Machine-learning estimates, not calculations

KNbO$_3$ (010)/InS (100) interface
functional: surrogate r2SCAN+rVV10
work of separation: 0.49 J/m²

Na (110)/PtSn (10$\bar{1}$1) interface
functional: surrogate r2SCAN+rVV10
work of separation: 1.83 J/m²

Fm-3m Ag(111) on P63mc AlN(11-20)
functional: surrogate r2SCAN+rVV10
remark: this method failed a lab check: work of separation
work of separation: 1.15 J/m²

cubic TaN (100)/Ta (100) interface
functional: surrogate r2SCAN+rVV10
work of separation: 2.96 J/m²

Cmcm Nb2B3(111) on P4/mmm TaRu(110)
functional: surrogate r2SCAN+rVV10
work of separation: 4.34 J/m²

PbF$_2$ (110)/Cu$_2$CdGeSe$_4$ (001) interface
functional: surrogate r2SCAN+rVV10
work of separation: 0.32 J/m²

R-3m AgScO2(11-20) on P42/mnm ZnF2(101)
functional: surrogate r2SCAN+rVV10
work of separation: 1.22 J/m²

Mo$_3$Te$_4$ (10$\bar{1}$1)/LaZn (110) interface
functional: surrogate r2SCAN+rVV10
work of separation: 1.71 J/m²

Mg (0001)/ThRh$_3$ (100) interface
functional: surrogate r2SCAN+rVV10
work of separation: 4.05 J/m²

P63/mmc LiO(11-20) on R-3m Sr3V2O8(01-12)
functional: surrogate r2SCAN+rVV10
work of separation: 1.21 J/m²

Fe (110) coating on FeB-structured TiSi (110)
functional: surrogate r2SCAN+rVV10
remark: this method has passed no lab check, and failed one on pairs that react
work of separation: 3.53 J/m²

Co$_2$MnSi (110)/Al (111) interface
functional: surrogate r2SCAN+rVV10
work of separation: 3.4 J/m²